Calculated results with some random noise added

approximate r2SCAN run on MgO, interstitial Ni [+2], rock-salt, unpaired electrons: 2 finished: activation energy for migration (in all three dimensions) = 0.4 eV
approximate r2SCAN run on LaAlO3, P on interstitial sites [-1], rhombohedral (remark: r2SCAN's barrier changed by -0.32 eV from the smaller supercell to the larger, so it may not be converged in the cell's size) finished: rate-limiting migration barrier (in all three dimensions) = 1.16 eV
approximate r2SCAN run on GeO2 (P3121), mobile interstitial Ga with charge +1, α-quartz (remark: The lowest form's or the saddle's largest moves, in the smaller cell and then in HSE06, add up to over 0.8 Å, so HSE06's value is less sure) finished: energy barrier for diffusion (excluding formation) (along [0 0 1]) = 0.68 eV
approximate r2SCAN run on Mo (Im-3m), diffusing B interstitials, bcc finished: migration barrier (in all three dimensions) = 1.22 eV
approximate HSE06 run on ZnS (F-43m), vacancy-mediated Ca diffusion, zinc-blende, on Zn's site, paired with a vacancy of Zn, charge -2 (remark: The r2SCAN search in 216 sites also met a path whose top is at only about 1.3 eV) finished: migration barrier (in all three dimensions) = 1.79 eV
approximate r2SCAN run on Y2O3 (Ia-3), interstitial silver diffusion, bixbyite, charge +1 finished: rate-limiting migration barrier (in all three dimensions) = 0.79 eV
approximate r2SCAN run on Ta, Nb on the Ta site paired with a Ta vacancy, bcc finished: migration barrier (in all three dimensions) = 0.65 eV
approximate r2SCAN run on TiO2 (I41/amd), interstitial sulfur diffusion, anatase, charge +2 finished: migration barrier (in all three dimensions) = 1.06 eV
approximate HSE06 run on SiO2, mobile interstitial Ga in charge state +3, α-quartz finished: hopping barrier for long-range diffusion (along [0 0 1]) = 0.11 eV
approximate r2SCAN run on Si3N4, Cr(i), q = +1, β-phase, unpaired electrons: 5 finished: rate-limiting migration barrier (along [0 0 1]) = 0.18 eV
approximate HSE06 run on ZrO2 (P21/c), interstitial Zn diffusion, monoclinic, charge 0 finished: kinetic barrier to long-range diffusion (at least along [0 1 0]) = 3.03 eV
approximate r2SCAN run on BeO (P63mc), F interstitial, q = +1, wurtzite (remark: At the highest saddle the closed shell isn't the lowest electronic state) finished: energy barrier for diffusion (excluding formation) (in all three dimensions) = 2.43 eV
approximate r2SCAN run on YF3 (Pnma), +3 state of interstitial B, orthorhombic finished: kinetic barrier to long-range diffusion (along [0 1 0]) = 1.12 eV
approximate HSE06 run on WS2, Co interstitial with charge +1, bulk 2H, unpaired electrons: 2 finished: migration barrier (within the (0 0 1) plane) = 0.59 eV
approximate HSE06 run on HfO2 (P21/c), Zr migration by the interstitial mechanism, monoclinic, charge +2 finished: energy barrier for diffusion (excluding formation) (along [1 0 1]) = 2.16 eV
approximate r2SCAN run on SiGe (F-43m), interstitial Co atom in the 0 charge state, ordered zinc-blende, unpaired electrons: 1 (remark: The lowest form's or the saddle's largest moves, in the smaller cell and then in HSE06, add up to over 0.8 Å, so HSE06's value is less sure; In HSE06 the form with 3 unpaired electrons is 0.11 eV lower, and its own barrier is 0.89 eV) finished: activation energy for migration (in all three dimensions) = 0.29 eV